Machine-learning estimates, not calculations

Calculations on Zn on Mg's site next to interstitial C in MgO (Fm-3m) with surrogate HSE06 (remark: shallow levels aren't counted) yield an ε(0/-) − Ev of 4.69 eV.
Calculations on Ga on Zr's site next to interstitial Li in monoclinic ZrO2 (P21/c) with ML-predicted HSE06 (remark: shallow levels aren't counted) yield an ε(0/2-) − Ev of 5.13 eV.
With ML-HSE06, we obtain for Zr on Hf's site next to interstitial Hf in monoclinic HfO2 (P21/c) (remark: shallow levels aren't counted) an ε(2+/+) − Ev of 4.43 eV.
With ML-estimated HSE06, we obtain for a pair made of a beryllium substitutional on silicon and a magnesium substitutional on silicon in low quartz (silica) (remark: shallow levels aren't counted) an ε(-/2-) − Ev of 3.75 eV.
With ML-predicted HSE06, we obtain for a pair made of germanium at a substitutional site and antimony at a substitutional site in cubic diamond (carbon) (remark: shallow levels aren't counted) an ε(2+/+) − Ev of 0.11 eV.
With ML-predicted HSE06, we obtain for a pair made of a chlorine substitutional on arsenic and a zirconium substitutional on boron in c-boron arsenide (remark: shallow levels aren't counted) an ε(2+/+) − Ev of 0.45 eV.
With ML-predicted HSE06, we obtain for a vacancy of N next to interstitial Fe in β-Si3N4 (P63/m) (remark: shallow levels aren't counted) an ε(2+/+) − Ev of 1.11 eV.
Calculations on Al on Si's site next to Sb on C's site in 4H-SiC (P63mc) with estimated HSE06 (remark: shallow levels aren't counted) yield an ε(+/0) − Ev of 0.67 eV.
With ML-estimated HSE06, we obtain for a pair made of a sodium substitutional on gallium and an oxygen monovacancy in monoclinic gallium oxide (remark: shallow levels aren't counted) an ε(0/2-) − Ev of 3.62 eV.
Calculations on a pair made of a carbon substitutional on zirconium and a tungsten substitutional on hafnium in ordered Hf0.5Zr0.5O2 (Pc, #7) (alloy with ordered site occupancy) with ML-predicted HSE06 (remark: shallow levels aren't counted) yield an ε(3+/2+) − Ev of 0.6 eV.
Calculations on a pair made of a lithium substitutional on aluminum and a manganese substitutional on aluminum in aluminum nitride with ML-HSE06 (remark: shallow levels aren't counted) yield an ε(+/0) − Ev of 0.75 eV.
Calculations on a pair made of a silver substitutional on indium and a sodium substitutional on gallium in IGZO (P2/m, #10) (alloy with ordered site occupancy) with ML-HSE06 (remark: shallow levels aren't counted) yield an ε(+/0) − Ev of 0.24 eV.
Calculations on a pair made of a hafnium substitutional on tungsten and a phosphorus substitutional on selenium in 2H-tungsten diselenide with surrogate HSE06 (remark: shallow levels aren't counted) yield an ε(-/2-) − Ev of 0.69 eV.
Calculations on a pair made of a beryllium substitutional on calcium and an oxygen substitutional on fluorine in fluorite calcium fluoride with estimated HSE06 (remark: shallow levels aren't counted) yield an ε(0/-) − Ev of 4.14 eV.
With estimated HSE06, we obtain for a pair made of an arsenic substitutional on oxygen and an oxygen monovacancy in zinc oxide (remark: shallow levels aren't counted) an ε(3+/2+) − Ev of 0.15 eV.
Calculations on a pair made of a sodium substitutional on germanium and an oxygen monovacancy in quartz-type germanium dioxide with estimated HSE06 (remark: shallow levels aren't counted) yield an ε(-/2-) − Ev of 3.91 eV.
With estimated HSE06, we obtain for a pair made of an iron substitutional on gallium and a tellurium substitutional on nitrogen in gallium nitride (remark: shallow levels aren't counted) an ε(+/0) − Ev of 1.96 eV.
With ML-estimated HSE06, we obtain for a pair made of an aluminum monovacancy and lithium at an interstitial site in θ-alumina (remark: shallow levels aren't counted) an ε(-/2-) − Ev of 1.67 eV.
With ML-estimated HSE06, we obtain for interstitial Na next to interstitial vanadium (V, which isn't a vacancy) in bixbyite In2O3 (Ia-3) (remark: shallow levels aren't counted) an ε(4+/3+) − Ev of 1.66 eV.
Calculations on a pair made of sulfur at a substitutional site and manganese at an interstitial site in silicon with ML-predicted HSE06 (remark: shallow levels aren't counted) yield an ε(+/0) − Ev of 1.03 eV.
With estimated HSE06, we obtain for Ag on Ge's site next to As on Ge's site in diamond-cubic Ge (Fd-3m) (remark: shallow levels aren't counted) an ε(0/-) − Ev of 0.34 eV.
Calculations on a pair made of an indium substitutional on molybdenum and a lithium substitutional on molybdenum in 2H-molybdenum disulfide (P63/mmc, #194) with estimated HSE06 (remark: shallow levels aren't counted) yield an ε(0/-) − Ev of 0.13 eV.
With surrogate HSE06, we obtain for a pair made of a nitrogen substitutional on sulfur and a titanium substitutional on tungsten in 2H-tungsten disulfide (remark: shallow levels aren't counted) an ε(-/2-) − Ev of 0.9 eV.
Calculations on a pair made of a carbon substitutional on lanthanum and a strontium substitutional on lanthanum in A-type lanthanum oxide with ML-predicted HSE06 (remark: shallow levels aren't counted) yield an ε(2+/+) − Ev of 0.71 eV.
With estimated HSE06, we obtain for a pair made of a calcium substitutional on yttrium and copper at an interstitial site in cubic yttrium oxide (Ia-3, #206) (remark: shallow levels aren't counted) an ε(0/2-) − Ev of 5.11 eV.
With ML-predicted HSE06, we obtain for a pair made of a carbon substitutional on oxygen and a sodium substitutional on copper in cuprous oxide (Pn-3m, #224) (remark: shallow levels aren't counted) an ε(-/2-) − Ev of 1.95 eV.
With ML-predicted HSE06, we obtain for a pair made of a hafnium substitutional on gallium and a rhenium substitutional on gallium in gallium arsenide (remark: shallow levels aren't counted) an ε(2+/+) − Ev of 0.34 eV.